Estimated by a model fitted to DFT

| compound | method | remark | result |
|---|---|---|---|
| TaB(101) covered by Ir(111) | estimated r²SCAN+rVV10 | this method has passed no lab check, and failed one on pairs that react | interface separation energy 5.15 J m-2 |
| V3Sn(110)/δ-NbN(100) junction | estimated r²SCAN+rVV10 | - | work of separation per unit area 4.13 J m-2 |
| Au(110)/Cr(111) junction | estimated r²SCAN+rVV10 | - | work of separation per unit area 3.64 J m-2 |
| CaWO4(001)/CaTiO3(001) junction | estimated r²SCAN+rVV10 | - | work of separation per unit area 0.96 J m-2 |
| Pt2B(10-10)/Ti2AlC(0001) junction | estimated r²SCAN+rVV10 | - | work of separation per unit area 5.43 J m-2 |
| rhombohedral CuAlO2(01-12)/AlAs(100) junction | estimated r²SCAN+rVV10 | - | work of separation per unit area 1.15 J m-2 |
| P6/mmm ScB2(11-20) on P2/c Lu2WO6(100) | estimated r²SCAN+rVV10 | this method failed a lab check: work of separation | work of separation per unit area 2 J m-2 |
| NaTaO3(010) covered by Ir(001) | estimated r²SCAN+rVV10 | this method failed a lab check: a work of adhesion's change between two substrates | interface separation energy 0.96 J m-2 |